Calculated results with some random noise added

wurtzite zinc monoxide, Mg<sub>Zn</sub>–V<sub>Zn</sub> complex / approximate hybrid DFT (HSE06) / complex binding energy (Fermi energy at the conduction band edge, energy cost of separating the pair): 0.19 eV
hexagonal boron nitride, O<sub>N</sub>–Si<sub>B</sub> complex / approximate hybrid DFT (HSE06) / complex binding energy (O<sub>N</sub><sup>+</sup> + Si<sub>B</sub><sup>-</sup> ⇌ (O<sub>N</sub>–Si<sub>B</sub>)<sup>0</sup>, energy cost of separating the pair): 2.21 eV
C (carbon) [Fd-3m, #227], Al<sub>C</sub>–As<sub>C</sub> complex / approximate hybrid DFT (HSE06) / complex binding energy (Al<sub>C</sub><sup>-</sup> + As<sub>C</sub><sup>+</sup> ⇌ (Al<sub>C</sub>–As<sub>C</sub>)<sup>0</sup>, energy cost of separating the pair): 0.13 eV
HfSiO4 [I41/amd], Si on Hf's site next to interstitial H / approximate hybrid DFT (HSE06) / (+/-) defect level above the top of the valence band: 3.89 eV
Si2N2O [Cmc21], B on Si's site next to B on Si's site / approximate hybrid DFT (HSE06) (remark: the host may rearrange around B_Si–B_Si(+1); the host may rearrange around B_Si–B_Si(0)) / (+/0) defect level above the top of the valence band: 1.39 eV
InGaAs2 [P-4m2], N migration by the vacancy mechanism, ordered zinc-blende, on As's site, paired with a vacancy of As, charge +1 / approximate hybrid DFT (HSE06) / migration energy along [1 0 0]: 2.4 eV
beta-gallium sesquioxide [C2/m, #12], Zn<sub>Ga</sub>–Li<sub>i</sub> complex / approximate hybrid DFT (HSE06) / (+/0) defect level above the top of the valence band: 0.47 eV
θ-aluminum(III) oxide, diffusion of interstitial Si, neutral / approximate DFT (r2SCAN) / migration energy along [0 1 0]: 0.37 eV
bixbyite yttrium sesquioxide, diffusion of interstitial Au, +1 charge state / approximate DFT (r2SCAN) / 3D migration energy barrier E<sub>m</sub>: 0.72 eV
zincblende gallium monophosphide, diffusion of interstitial F, -1 charge state / approximate DFT (r2SCAN) / 3D migration energy barrier E<sub>m</sub>: 1.09 eV
cubic scandium sesquioxide [Ia-3, #206], N<sub>O</sub>–Zr<sub>Sc</sub> complex / approximate hybrid DFT (HSE06) (remark: N_O–Zr_Sc(+5) has rearranged away from the named sites; N_O–Zr_Sc(+5) may not be converged) / (5+/3+) defect level above the top of the valence band: 1.34 eV
monoclinic hafnium(IV) oxide, In<sub>Hf</sub>–Zr<sub>Hf</sub> complex / approximate hybrid DFT (HSE06) / complex binding energy (In<sub>Hf</sub><sup>-</sup> + Zr<sub>Hf</sub><sup>0</sup> ⇌ (In<sub>Hf</sub>–Zr<sub>Hf</sub>)<sup>-</sup>, energy cost of separating the pair): 0.17 eV
zincblende cadmium(II) telluride [F-43m, #216], Ag<sub>Cd</sub>–Na<sub>Cd</sub> complex / approximate hybrid DFT (HSE06) / complex binding energy (Fermi energy at the valence band edge, energy cost of separating the pair): 0.73 eV
anatase TiO2 [I41/amd], Al on Ti's site / approximate hybrid DFT (HSE06) / (0/-) defect level below the bottom of the conduction band: 2.55 eV
wurtzite gallium mononitride [P6<sub>3</sub>mc, #186], As<sub>N</sub>–V<sub>N</sub> complex / approximate hybrid DFT (HSE06) / complex binding energy (As<sub>N</sub><sup>0</sup> + V<sub>N</sub><sup>3+</sup> ⇌ (As<sub>N</sub>–V<sub>N</sub>)<sup>3+</sup>, energy cost of separating the pair): 0.03 eV
diamond cubic elemental silicon [Fd-3m, #227], C<sub>Si</sub>–Ni<sub>i</sub> complex / approximate hybrid DFT (HSE06) / complex binding energy (neutral defects, energy cost of separating the pair): -0.03 eV
β-trisilicon tetranitride, P<sub>Si</sub>–P<sub>Si</sub> complex / approximate hybrid DFT (HSE06) (remark: some electrons of P_Si–P_Si(-4) may be the host's own; P_Si–P_Si(-4) may not be converged) / (2-/4-) defect level above the top of the valence band: 5.5 eV
alpha-quartz silicon(IV) oxide, Al<sub>Si</sub>–Zr<sub>Si</sub> complex / approximate hybrid DFT (HSE06) / complex binding energy (Al<sub>Si</sub><sup>0</sup> + Zr<sub>Si</sub><sup>0</sup> ⇌ (Al<sub>Si</sub>–Zr<sub>Si</sub>)<sup>0</sup>, energy cost of separating the pair): 0.35 eV
2H-MoS2 [P63/mmc], N on S's site next to Ta on Mo's site / approximate hybrid DFT (HSE06) / complex binding energy (neutral defects, energy cost of separating the pair): 0.82 eV
HfZrO4 [Pc], Si on Hf's site next to W on Hf's site, an ordered alloy / approximate hybrid DFT (HSE06) / complex binding energy (Si<sub>Hf</sub><sup>0</sup> + W<sub>Hf</sub><sup>2+</sup> ⇌ (Si<sub>Hf</sub>–W<sub>Hf</sub>)<sup>2+</sup>, energy cost of separating the pair): 1.28 eV
zincblende gallium monoarsenide, diffusion of interstitial Sn, neutral / approximate DFT (r2SCAN) (remark: The lowest form's or the saddle's largest moves, in the smaller cell and then in HSE06, add up to over 0.8 Å, so HSE06's value is less sure) / 3D migration energy barrier E<sub>m</sub>: 1.31 eV
alpha-quartz GeO2 [P3121], Al on Ge's site next to F on O's site / approximate hybrid DFT (HSE06) (remark: Al_Ge–F_O(-2) is lower with its parts further apart) / (0/2-) defect level above the top of the valence band: 5.85 eV
SiC [P63mc], Cr migration by the interstitial mechanism, 4H, charge 0 / approximate DFT (r2SCAN) (remark: At the highest saddle the closed shell isn't the lowest electronic state; If the spin changes on the way, to 2 unpaired electrons, the barrier in r2SCAN in the smaller cell could be as low as 3.01 eV; If the spin changes on the way, to 4 unpaired electrons, the barrier in r2SCAN could be as low as 2.60 eV; If the spin changes on the way, to 4 unpaired electrons, the barrier in HSE06 could be as low as 2.50 eV) / E<sub>mig</sub> within the (0 0 1) plane: 3.1 eV
rocksalt magnesium monoxide, B<sub>Mg</sub>–V<sub>O</sub> complex / approximate hybrid DFT (HSE06) (remark: B_Mg–v_O can rearrange into a lower defect) / (2+/+) defect level below the bottom of the conduction band: 2.87 eV
zincblende boron monoarsenide, diffusion of interstitial Au, +1 charge state / approximate hybrid DFT (HSE06) / 3D migration energy barrier E<sub>m</sub>: 0.63 eV
baddeleyite (zirconium(IV) oxide), Nb<sub>Zr</sub> defect / approximate hybrid DFT (HSE06) / (+/0) defect level above the top of the valence band: 3.71 eV
wurtzite aluminium nitride, diffusion of interstitial Si, neutral / approximate hybrid DFT (HSE06) / E<sub>mig</sub> within the (0 0 1) plane: 0.55 eV
bulk 2H-tungsten(IV) selenide, diffusion of interstitial Sb, neutral, unpaired electrons: 1 / approximate hybrid DFT (HSE06) (remark: r2SCAN's barrier changed by -0.13 eV from the smaller supercell to the larger, so it may not be converged in the cell's size) / E<sub>mig</sub> within the (0 0 1) plane: 0.03 eV
zincblende aluminium arsenide, diffusion of interstitial Ru, +2 charge state / approximate hybrid DFT (HSE06) (remark: At the highest saddle the closed shell isn't the lowest electronic state; If the spin changes on the way, to 2 unpaired electrons, the barrier in r2SCAN in the smaller cell could be as low as 2.23 eV; If the spin changes on the way, to 4 unpaired electrons, the barrier in r2SCAN could be as low as 2.14 eV; If the spin changes on the way, to 4 unpaired electrons, the barrier in HSE06 could be as low as 2.14 eV) / 3D migration energy barrier E<sub>m</sub>: 2.52 eV
hexagonal lanthanum sesquioxide, diffusion of interstitial Ge, +4 charge state / approximate DFT (r2SCAN) (remark: The lowest form's or the saddle's largest moves, in the smaller cell and then in HSE06, add up to over 0.8 Å, so HSE06's value is less sure) / E<sub>mig</sub> within the (0 0 1) plane: 1.24 eV
diamond-cubic Ge [Fd-3m], As on Ge's site next to S on Ge's site / approximate hybrid DFT (HSE06) / complex binding energy (neutral defects, energy cost of separating the pair): 1.2 eV
rhombohedral lanthanum aluminium oxide, diffusion of interstitial Zn, +2 charge state / approximate DFT (r2SCAN) / 3D migration energy barrier E<sub>m</sub>: 1.38 eV